# Predictions of a model fitted to DFT for known or invented materials

We ran ML-r2SCAN meta-GGA on V<sub>4</sub>GePbO<sub>12</sub> (C2/m) (temperature: 300) and found that its mean lattice thermal conductivity with one isotope of each element at 300 K by the Boltzmann equation in r2SCAN is 2.98 W/(m K).
When CaF2 (P3121) (at 300 K) is calculated with ML-r2SCAN meta-GGA, the isotopically pure lattice thermal conductivity is 2.28 W/(m K).
We ran ML-r2SCAN meta-GGA on Cs2LiEuO3 (P213) (temperature: 300) and found that its mean lattice thermal conductivity with one isotope of each element at 300 K by the Boltzmann equation in r2SCAN is 1.10 W/(m K).
We ran ML-r²SCAN+rVV10 on Sr<sub>7</sub>Cd<sub>3</sub>In<sub>2</sub>P<sub>8</sub> (Aea2) (temperature: 300) and found that its mean lattice thermal conductivity with one isotope of each element at 300 K by the Boltzmann equation in r2SCAN is 1.86 W/(m K).
When BaRa3Zn4As8O20 (P321) (at 300 K) is calculated with ML-r2SCAN meta-GGA, the isotopically pure lattice thermal conductivity is 1.25 W/(m K).
We ran ML-r2SCAN meta-GGA on Al<sub>17</sub>P<sub>18</sub>H<sub>3</sub> (C2) (at 300 K) and found that its isotopically pure lattice thermal conductivity is 23.2 W/(m K).
When Na<sub>4</sub>Sn<sub>2</sub>Te<sub>5</sub> (P-1) is calculated with ML-r2SCAN meta-GGA, the mean lattice thermal conductivity with one isotope of each element at 300 K by the Boltzmann equation in r2SCAN is 0.45 W/(m K).
We ran ML-r²SCAN+rVV10 on Ba2Sr4Zn3S9 (Pnma) (at 300 K) and found that its isotopically pure lattice thermal conductivity is 1.53 W/(m K).
When Li<sub>2</sub>CaI<sub>4</sub> (R-3) (at 300 K) is calculated with ML-r2SCAN meta-GGA, the isotopically pure lattice thermal conductivity is 0.67 W/(m K).
We ran ML-r²SCAN+rVV10 on ZnH2 (I41/amd) (at 300 K) and found that its isotopically pure lattice thermal conductivity is 7.0 W/(m K).
We ran ML-r2SCAN meta-GGA on La4ZnSi3O13 (P63) (at 300 K) and found that its isotopically pure lattice thermal conductivity is 1.39 W/(m K).
We ran ML-r2SCAN meta-GGA on CeMg<sub>2</sub>PbO<sub>8</sub> (Pnc2) (at 300 K) and found that its isotopically pure lattice thermal conductivity is 4.6 W/(m K).
We ran ML-r2SCAN meta-GGA on Al<sub>5</sub>As<sub>3</sub>S<sub>3</sub> (P-1) and found that its mean lattice thermal conductivity with one isotope of each element at 300 K by the Boltzmann equation in r2SCAN is 16.4 W/(m K).
We ran ML-r2SCAN meta-GGA on Sr2PbSi3O9 (P4/mmm) (at 300 K) and found that its isotopically pure lattice thermal conductivity is 2.17 W/(m K).
When K<sub>3</sub>AsS<sub>3</sub> (potassium thioarsenite) (P1) (at 300 K) is calculated with ML-r2SCAN meta-GGA, the isotopically pure lattice thermal conductivity is 0.50 W/(m K).
When Zn<sub>2</sub>C<sub>3</sub>S<sub>3</sub> (P-1) (at 300 K) is calculated with ML-r2SCAN meta-GGA, the isotopically pure lattice thermal conductivity is 3.9 W/(m K).
When Mg<sub>3</sub>As<sub>2</sub>S<sub>6</sub> (I-43m) (temperature: 300) is calculated with ML-r2SCAN meta-GGA, the mean lattice thermal conductivity with one isotope of each element at 300 K by the Boltzmann equation in r2SCAN is 3.3 W/(m K).
We ran ML-r2SCAN meta-GGA on ordered BaHf<sub>0.5</sub>Zr<sub>0.5</sub>N<sub>2</sub> (P4mm) (at 300 K) and found that its isotopically pure lattice thermal conductivity is 5.4 W/(m K).
We ran ML-r²SCAN+rVV10 on Rb<sub>2</sub>BaSnTeSe<sub>6</sub> (P2) (at 300 K) and found that its isotopically pure lattice thermal conductivity is 0.45 W/(m K).
We ran ML-r2SCAN meta-GGA on Ca<sub>2</sub>ZnN<sub>2</sub> (I4/mmm) (at 300 K) and found that its isotopically pure lattice thermal conductivity is 12.7 W/(m K).
When ordered Ba<sub>0.5</sub>Sr<sub>0.5</sub>Te<sub>2</sub> (P4/nbm) (at 300 K) is calculated with ML-r²SCAN+rVV10, the isotopically pure lattice thermal conductivity is 1.50 W/(m K).
We ran ML-r2SCAN meta-GGA on Ba(OH)2 (P42) (at 300 K) and found that its isotopically pure lattice thermal conductivity is 1.73 W/(m K).
When YbDy3O6 (Imma) (at 300 K) is calculated with ML-r²SCAN+U, the isotopically pure lattice thermal conductivity is 8.5 W/(m K).
We ran ML-r²SCAN+U on C<sub>13</sub>H<sub>12</sub>ClN<sub>3</sub>O<sub>4</sub> (C2/c) (at 300 K) and found that its isotopically pure lattice thermal conductivity is 1.41 W/(m K).